Formula & Functional & Remark & Result \\
\hline
Al$_{0.5}$Ga$_{0.5}$As$_{0.1875}$Sb$_{0.8125}$/In$_{0.125}$Al$_{0.875}$As$_{0.3125}$Sb$_{0.6875}$ heterostructure, (001) orientation, at the in-plane lattice constant of In$_{0.7}$Al$_{0.3}$As & ML-HSE06 with spin–orbit coupling & this method failed a lab check & CBM of In$_{0.125}$Al$_{0.875}$As$_{0.3125}$Sb$_{0.6875}$ relative to Al$_{0.5}$Ga$_{0.5}$As$_{0.1875}$Sb$_{0.8125}$ -0.07 eV \\
AlSb$_{0.4375}$As$_{0.5625}$/Hg$_{0.1875}$Cd$_{0.1875}$Mg$_{0.625}$S$_{0.9375}$Te$_{0.0625}$ heterostructure, (001) orientation, at the in-plane lattice constant of AlP & ML-HSE06 with spin–orbit coupling & this method failed a lab check & CBM of Hg$_{0.1875}$Cd$_{0.1875}$Mg$_{0.625}$S$_{0.9375}$Te$_{0.0625}$ relative to AlAs$_{0.5625}$Sb$_{0.4375}$ -0.15 eV \\
In$_{0.4375}$Ga$_{0.5625}$As$_{0.5625}$P$_{0.4375}$/InP heterostructure, (001) orientation, at the in-plane lattice constant of InP & ML-HSE06 with spin–orbit coupling & this method failed a lab check & CBM of InP relative to In$_{0.4375}$Ga$_{0.5625}$As$_{0.5625}$P$_{0.4375}$ 0.08 eV \\
Al$_{0.8125}$In$_{0.1875}$Sb/Al$_{0.9375}$In$_{0.0625}$As heterostructure, (001) orientation, at the in-plane lattice constant of GaAs & ML-HSE06 with spin–orbit coupling & this method failed a lab check & CBM of In$_{0.0625}$Al$_{0.9375}$As relative to In$_{0.1875}$Al$_{0.8125}$Sb 0.22 eV \\